These calculated values have been blurred a little, so none is exact

When Nb_Hf–V_Hf pair, q = -3 in HfO2 (P21/c) (monoclinic) is calculated with approximate HSE06, the hopping barrier for long-range diffusion (along [0 0 1]) is 3.31 eV. When H_int with charge -1 in cubic BN is calculated with approximate HSE06, the energy barrier for diffusion (excluding formation) (in all three dimensions) is 0.93 eV. When substitutional Hf on the B sublattice diffusing with a B vacancy carrying total charge -2 in zinc-blende BAs is calculated with approximate HSE06 (remark: In r2SCAN the search met a form with two or more host atoms on other elements' sites, 1.5 eV under the path's top; In r2SCAN, at the lowest form, the triplet lies only +0.37 eV from the closed shell before it relaxes, and it has a path only in the smaller cell), the rate-limiting migration barrier (in all three dimensions) is 3.48 eV. When Si migration by the vacancy mechanism in ZnSe (F-43m) (zinc-blende, on Zn's site, paired with a vacancy of Zn, charge 0) is calculated with approximate r2SCAN, the migration barrier (in all three dimensions) is 2.42 eV. We ran approximate r2SCAN on the interstitial W atom in charge state +6 in SrTiO3 (I4/mcm) (tetragonal) (remark: In r2SCAN a form with the displaced host atom further from the guest, or the host further rearranged, lies up to 0.1 eV below the lowest compact form) and found that its migration enthalpy (in all three dimensions) is 3.41 eV. When the 0 state of Pd(i) in hafnon, HfSiO4 is calculated with approximate HSE06, the energy barrier for diffusion (excluding formation) (along [0 0 1]) is 0.15 eV. We ran approximate r2SCAN on Hf_i, q = +4 in ZrO2 (P21/c) (monoclinic) and found that its rate-limiting migration barrier (along [1 0 0]) is 2.09 eV. When Ga-site Zn with an adjacent Ga vacancy [-4] in GaP (zinc-blende) is calculated with approximate r2SCAN (remark: The guest and the vacancy have formal charges of one sign, so they may repel, and be kept together only by the definition), the migration energy (in all three dimensions) is 1.88 eV. We ran approximate r2SCAN on bromine migration by the interstitial mechanism in ZnTe (F-43m) (zinc-blende, charge +1) (remark: The final single points moved r2SCAN's barrier by -0.15 eV, so it depends on the k-points, or on which electronic state a run finds) and found that its migration enthalpy (in all three dimensions) is 0.11 eV. When the +5 state of interstitial P atoms in LiTaO3 (R3c) (rhombohedral) is calculated with approximate HSE06 (remark: In r2SCAN a form with the displaced host atom further from the guest, or the host further rearranged, lies up to 1.1 eV below the lowest compact form; The lowest form's or the saddle's largest moves, in the smaller cell and then in HSE06, add up to over 0.8 Å, so HSE06's value is less sure), the energy barrier for diffusion (excluding formation) (in all three dimensions) is 2.77 eV. We ran approximate r2SCAN on the Ta interstitial in charge state +4 in ZnS (zinc-blende, unpaired electrons: 1) (remark: In r2SCAN a form with the displaced host atom further from the guest, or the host further rearranged, lies up to 0.2 eV below the lowest compact form) and found that its migration energy (in all three dimensions) is 0.65 eV. We ran approximate r2SCAN on Pt hopping via vacancies in TiSi2 (Fddd) (C54, on Ti's site, paired with a vacancy of Ti) and found that its migration barrier (along [0 1 1]) is 5 eV. When Zn atom at an interstitial site in the +2 charge state in zircon, ZrSiO4 is calculated with approximate r2SCAN, the diffusion barrier (along [0 0 1]) is 0.13 eV. We ran approximate r2SCAN on the As interstitial in the +3 charge state in InGaZnO4 (ordered crystalline) and found that its hopping barrier for long-range diffusion (along [0 1 0]) is 1.49 eV. When diffusing Zn interstitials with charge 0 in Sc2O3 (Ia-3) (bixbyite) is calculated with approximate HSE06, the activation energy for migration (in all three dimensions) is 1.22 eV. When P interstitial in the +5 charge state in Al2O3 (corundum) is calculated with approximate HSE06 (remark: r2SCAN's barrier changed by +0.91 eV from the smaller supercell to the larger, so it may not be converged in the cell's size), the long-range migration barrier (in all three dimensions) is 3.4 eV.